Surrogate-model predictions

ML-estimated r2SCAN+rVV10 run on AgI (111)B [F-43m] covered by Ti2AlC (0001) [P63/mmc] (remark: this method failed a lab check: work of separation) finished: W_sep = 2.58 J m-2
ML-estimated r2SCAN+rVV10 run on GeSe (100) [Pnma] covered by HoHg (110) [Pm-3m] (remark: this method failed a lab check: work of separation) finished: W_sep = 1.53 J m-2
ML-estimated r2SCAN+rVV10 run on Immm Sr2PdO3(001) on Fm-3m Li2S(111) finished: W_sep = 0.92 J m-2
ML-estimated r2SCAN+rVV10 run on YSF (10-10) [P63/mmc] covered by TaAs (103) [I41md] (remark: this method failed a lab check: work of separation) finished: W_sep = 0.44 J m-2
ML-estimated r2SCAN+rVV10 run on Ni (100) [Fm-3m] covered by Sb2Te (0001) [P-3m1] finished: W_sep = 2.03 J m-2
ML-estimated r2SCAN+rVV10 run on CsPbBr3 (100) [Pm-3m] covered by Ta2B (001) [I4/mcm] (remark: this method failed a lab check: work of separation) finished: W_sep = 1.38 J m-2
ML-estimated r2SCAN+rVV10 run on P63mc GaN(10-10) on Cmcm CaPtO3(001) finished: W_sep = 1.9 J m-2
ML-estimated r2SCAN+rVV10 run on FeS2 (100) [Pa-3] covered by Sr2ZnN2 (001) [I4/mmm] finished: W_sep = 0.84 J m-2
ML-estimated r2SCAN+rVV10 run on InPO4 (011) [Cmcm] covered by MgAg (100) [Pm-3m] (remark: this method failed a lab check: work of separation) finished: W_sep = 2.03 J m-2
ML-estimated r2SCAN+rVV10 run on P21/m NbSe3(10-1) on R-3m GaGeTe(0001) (remark: this method failed a lab check: work of separation) finished: W_sep = 0.23 J m-2
ML-estimated r2SCAN+rVV10 run on Pbcn Rh2O3(100) on Fm-3m MgS(100) finished: W_sep = 2.56 J m-2
ML-estimated r2SCAN+rVV10 run on Y2O3 (110) [Ia-3] covered by ZrW2 (110) [Fd-3m] (remark: this method failed a lab check: work of separation) finished: W_sep = 2.46 J m-2
ML-estimated r2SCAN+rVV10 run on CuInO2 (01-12) [R-3m] covered by BaZnO2 (10-10) [P3121] finished: W_sep = 1.6 J m-2
ML-estimated r2SCAN+rVV10 run on Fm-3m NiSi2(110) on I41/a BaMoO4(001) (remark: this method failed a lab check: work of separation) finished: W_sep = 0.47 J m-2
ML-estimated r2SCAN+rVV10 run on Ti2AlN (0001) [P63/mmc] covered by Ra (110) [Im-3m] finished: W_sep = 1.57 J m-2
ML-estimated r2SCAN+rVV10 run on SnSe2 (0001) [P-3m1] covered by ZnS (111)A [F-43m] finished: W_sep = 0.27 J m-2